{"formula": "CdCl2 (0001)/OsP2 (101) junction", "xc": "ML-r2SCAN+rVV10 with HSE06 band edges", "band offset VBM(CdCl2) − VBM(OsP2) [eV]": -3.58}